Approximate values: calculated results with some random noise added.

Checked the approximate r²SCAN minimum computed energy of the pair at 4.52 Å relative to the pair at its shortest separation (total charge -2) for a pair made of a La-for-Zr substitution and a N-for-O substitution (La_Zr–N_O) in baddeleyite (zirconium oxide) and got about -0.02 eV.
The approximate r²SCAN prediction for the minimum computed energy of the pair at 5.28 Å relative to the pair at its shortest separation (total charge -1) of Nb on W's site next to a vacancy of Se in 2H-WSe2 (P63/mmc) is 0.05 eV.
Evaluating the minimum computed energy of the pair at 3.74 Å relative to the pair at its shortest separation (total charge -3) for As on N's site next to a vacancy of Ga in wurtzite GaN (P63mc) (remark: As_N–v_Ga can rearrange into a lower defect) with approximate r²SCAN gives about 1.71 eV.
Density functional theory with approximate r²SCAN puts the minimum computed energy of the pair at 4.07 Å relative to the pair at its shortest separation (total charge -2) for a pair made of a C-for-O substitution and a Zr-for-Hf substitution (C_O–Zr_Hf) in hafnium dioxide (HfO₂) (Pca2₁, orthorhombic) at 0.09 eV.
Approximate r²SCAN predicts the minimum computed energy of the pair at 4.77 Å relative to the pair at its shortest separation (total charge 0) for a pair made of a F-for-O substitution and a Sc-for-Hf substitution (F_O–Sc_Hf) in hafnium zirconate (HfZrO₄) (Pc, monoclinic, ordered alloy) to be about 0.6 eV.
The minimum computed energy of the pair at 2.52 Å relative to the pair at its shortest separation (total charge -2) that approximate r²SCAN assigns to Ge on C's site next to Mg on C's site in C (Fd-3m) is about -1.8 eV.
Within approximate r²SCAN, the minimum computed energy of the pair at 4.56 Å relative to the pair at its shortest separation (total charge 0) for a pair made of a Hf-for-Zr substitution and a Ti-for-Zr substitution (Hf_Zr–Ti_Zr) in monoclinic zirconium oxide (P2₁/c, monoclinic) comes to about -0.11 eV.
Checked the approximate r²SCAN minimum computed energy of the pair at 4.37 Å relative to the pair at its shortest separation (total charge 0) for a pair made of a C-for-N substitution and a Hf-for-Al substitution (C_N–Hf_Al) in 2H-aluminium nitride and got about 0.63 eV.
Note that the approximate r²SCAN minimum computed energy of the pair at 4.54 Å relative to the pair at its shortest separation (total charge +1) for a pair made of an In-for-Ga substitution and an O-for-N substitution (In_Ga–O_N) in wurtzite gallium(III) nitride (P6₃mc, hexagonal) is about 0.17 eV.
In the case of a pair made of a F-for-O substitution and a F-for-O substitution (F_O–F_O) in zircon-type ZrSiO₄, the minimum computed energy of the pair at 4.06 Å relative to the pair at its shortest separation (total charge +2) from approximate r²SCAN is about 0.21 eV.
